Learned estimates of DFT results for real and hypothetical materials (not simulated directly)

[ML-r2SCAN+rVV10] amorphous As33Ga17Ge10Se40 (remark: a learned potential made the glass): energy of formation ΔEf = -0.2 eV atom⁻¹
[ML-r2SCAN+rVV10 with HSE06 band edges] mullite-type Bi₂Al₄O₉ (010) on a tetragonal BaWO₄ (001) substrate: valence band offset ΔEv (positive if lower in BaWO₄) = 1.2 eV
[ML-r2SCAN] Bi3Te4 (P-3m1), (01-12) surface: workfunction = 4.2 eV
[ML-r2SCAN+rVV10 with HSE06 band edges] face-centered cubic Ag (111) on top of orthorhombic YF₃ (010) (remark: this method failed a lab check): Schottky barrier Φn = 3.6 eV
[ML-r2SCAN+rVV10] ordered Zn₁.₅Hg₁.₅AsI₃ (Cc, #9), (010) surface plane: E_surf = 0.3 J/m2
[ML-r2SCAN] Al3SbO7 (Cmcm), Sb and Al on each other's sites, charge: 0: close anti-site pair energy = 1.9 eV
[ML-r2SCAN] ScMg₅ (Cmmm, #65): heat of formation = 0.0 eV atom⁻¹
[ML-r2SCAN] Ta₂V₃Ru (P6₃/mmc, #194), (10-10) surface plane: workfunction = 4.2 eV
[ML-r2SCAN+rVV10] K₂PoO₂Cl₄ (I4/mmm, #139): CBM effective mass = 0.6 m_0
[an ML model of a learned potential] Ge₁₂Ga₈₈ glass: density (d) = 4.7 g/cm^3
[ML-r2SCAN] Zr₃Sc₁₁Te₃Se₁₀ (P6/mmm, #191): Drude plasma energy ħΩ_p = 2.5 eV
[ML-r2SCAN] H₂₄C₁₃IN₁₁O₁₁ (P-1, #2): electronic part of the relative permittivity at the r²SCAN level = 2.8